The following values are all machine-learning estimates of the named functional's results, rather than calculations or measurements. Some random noise has been added.

Note on an extra zirconium atom between lattice sites at the interface of Hf3Si2 (U3Si2 type) on Si(111) (remark: an idealized interface): interface segregation energy (lowest-energy interface site minus semiconductor bulk site) with ML-estimated r2SCAN meta-GGA is -1.5 eV.
The dopant segregation energy obtained with ML-estimated r2SCAN meta-GGA for one lithium atom in an interstitial position placed at the Pd-on-Si(100) interface (remark: an idealized interface) is about -0.64 eV.
Next is one vanadium atom in an interstitial position at the Ag/Ge(100) interface (remark: an idealized interface), where ML-estimated r2SCAN meta-GGA puts the interface segregation energy (referenced to the dopant inside the semiconductor, negative if the best interface site attracts it) at -1.7 eV.
Here the segregation energy (best interface site versus semiconductor bulk, negative values favour pile-up) for substitutional bismuth located at the Si(111)/Er boundary (remark: an idealized interface) is given by ML-estimated r2SCAN meta-GGA as about -0.3 eV.
Density functional theory with ML-estimated r2SCAN meta-GGA puts the best-site segregation energy for chromium at an interstitial site at the interface between K and SiGe(110) (remark: an idealized interface) at -1.44 eV.
Method: ML-estimated r2SCAN meta-GGA; property: energy of segregation (dopant at the optimal interface site minus dopant in the semiconductor); structure: one oxygen atom in an interstitial position at an interface site in the CoSi2/Si(110) stack (remark: an idealized interface); value: -0.23 eV.
For substitutional beryllium at the boundary between Si(100) and a film of EuSi2 (remark: an idealized interface), the ML-estimated r2SCAN meta-GGA interface segregation energy is about -1.6 eV.
In ML-estimated r2SCAN meta-GGA, the segregation energy per atom (most stable interface position minus a position inside the semiconductor) associated with an interface between a-SrO and SiGe(100) containing one iron atom in an interstitial position (remark: an idealized interface; a learned potential made the glass) is about -0.15 eV.
For an extra titanium atom between lattice sites at the junction of NiSi and Ge(110) (remark: an idealized interface), we find the ML-estimated r2SCAN meta-GGA interfacial segregation energy (energy at the preferred interface site, taking the semiconductor interior as zero) to be -2.2 eV.
Method: ML-estimated r2SCAN meta-GGA; property: interfacial segregation energy (energy at the preferred interface site, taking the semiconductor interior as zero); structure: antimony at a site normally held by Si at an interface site in the Al/SiGe(100) stack (remark: an idealized interface); value: -1.02 eV.
For reference, the ML-estimated r2SCAN meta-GGA segregation energy (final minus initial energy as the dopant leaves the semiconductor interior for the best interface site) for the Au_i defect at the interface between Ta2Si and Si(100) (remark: an idealized interface) is about -2.6 eV.
ML-estimated r2SCAN meta-GGA predicts the segregation energy for the zirconium interstitial at the plane of contact between TaIr3 and Si(100) (remark: an idealized interface) to be -2.2 eV.
The ML-estimated r2SCAN meta-GGA prediction for the segregation energy (dopant energy at the best interface site minus that inside the semiconductor) of an extra lithium atom between lattice sites at the GdSi/SiGe(110) interface (remark: an idealized interface) is about -0.2 eV.
ML-estimated r2SCAN meta-GGA puts the dopant segregation energy (positive if the dopant prefers the semiconductor interior to every interface site) for an interstitial aluminum atom at the boundary between Si(110) and a film of HfGe2 (remark: an idealized interface) at about -2.43 eV.
Checked the ML-estimated r2SCAN meta-GGA segregation energy (minimum dopant energy over interface sites minus its energy within the semiconductor) for an extra nickel atom between lattice sites at the interface that Si(100) forms with Rh3Se8 (relaxed from COD 9008145) (remark: an idealized interface) and got -0.7 eV.
Turning to tin on a host lattice site at the PtSn4/Si(110) interface (remark: an idealized interface), the ML-estimated r2SCAN meta-GGA interfacial dopant segregation energy amounts to about -1.0 eV.
The entry for a substitutional indium atom at an interface site in the Re2P/Si(100) stack (remark: an idealized interface) records the ML-estimated r2SCAN meta-GGA interface segregation energy (lowest-energy interface site minus semiconductor bulk site) as about -1.26 eV.
